Estimates, from a fitted model

# ML-estimated heat of formation [eV atom⁻¹]; ML-estimated bulk modulus B [GPa]; ML-estimated melting point [kelvins]; ML-estimated polycrystalline Young's modulus [GPa]
LiSrN [Pnma], -0.60, 60, 1200, 74
FeP4S11 [P-1], -0.36, 18, 760, 29
Nd5La [P6/mmm], -0.05, 32, 1200, 42
Sn2Bi2O7, -1.66, 170, 1600, 200
RuLiO2, -1.51, 140, 1500, 150
Gd0.7Y1.3O3 [Ia-3], -3.89, 140, 2500, 170
HgNbCl6, -1.23, 14, 560, 21
MgTeO4 [P21/c], -1.87, 150, 1600, 220
Si2Ag2O5 [Ccc2], -2.12, 70, 1100, 66
NiO2, -0.77, 75, 1300, 140
MgSi2Cu, -0.12, 90, 1000, 130
FeSmRbOF5, -3.23, 51, 1200, 68
NaKBr2, -1.96, 17, 920, 23
OCSN, 0.08, 9, 310, 13
CuK2O2 [Ibam], -1.28, 44, 1100, 51
Cr3Li12As2O20, -2.08, 50, 1000, 77
La3Ti2MnSi9Os3, -0.71, 140, 1800, 200
PdIr3InNb, -0.40, 240, 1800, 260
Ir0.6164Al0.0536S2, -0.48, 100, 1400, 150
Mg24La5, -0.11, 39, 970, 50
Ni3V5, -0.15, 200, 1600, 200
SiTe2O6, -1.76, 40, 1100, 78
Sm8Nb7Se22, -1.56, 80, 1700, 90
AgICl2, -0.41, 17, 450, 15
SnNa3H3I2Cl6, -1.15, 13, 450, 14
SrSi3, -0.29, 60, 1200, 100
Ag3Sr, -0.18, 50, 1000, 56
SCr2 [Fd-3m], -0.50, 120, 1600, 160
TbSeI, -1.92, 24, 1600, 35
Mo3.3Pt0.7, -0.08, 290, 2100, 280
CsBrF4, -1.71, 13, 440, 15
HTl, 0.23, 19, 380, 20